Estimated by a model fitted to DFT

Crystal, Theory, Work of separation [J/m²]
PtSn (10-11) [P6_3/mmc]/NdCd (110) [Pm-3m], estimated r2SCAN+rVV10, 2.8